These calculated values have been blurred a little, so none is exact

BAs (F-43m), interstitial Ge atoms [+2], zinc-blende by approximate r2SCAN (remark: In r2SCAN a form with the displaced host atom further from the guest, or the host further rearranged, lies up to 0.7 eV below the lowest compact form) → migration barrier (in all three dimensions) 2.1 eV
La2O3, La-site Be with an adjacent La vacancy with charge -4, hexagonal by approximate HSE06 (remark: The guest and the vacancy have formal charges of one sign, so they may repel, and be kept together only by the definition) → migration barrier (within the (0 0 1) plane) 0.84 eV